Surrogate-model predictions for possibly hypothetical materials (not calculations)

With ML-r2SCAN+U and HSE06, we obtain for AlMoO3 (C2/c) a static ε_r of 7.6. Calculations on Ba3Rh2WO9 (P-3m1) with ML-r2SCANh yield a static ε_r of 21.1. With ML-r2SCAN and r2SCAN+rVV10, we obtain for AgGaTeSe (I2_12_12_1) a static ε_r of 11.4. Calculations on BaBi2SO7 (P2_1/c) with ML-DFT-r2SCAN yield a static ε_r of 21.9. Calculations on Sc3Ge2AuSeO8 (P21/c) with ML-DFT-r2SCAN yield a static ε_r of 13.7. With ML-DFT-r2SCAN, we obtain for Cs4Zr5O12 (P63/mmc) a static ε_r of 14.8. With ML-r2SCAN and r2SCAN+rVV10, we obtain for Co2AlRh3S8 (R-3m) a static ε_r of 14.3. With ML-r2SCAN+D4, we obtain for Ba16Sr3CdO20 (P-3m1) a static ε_r of 39.2.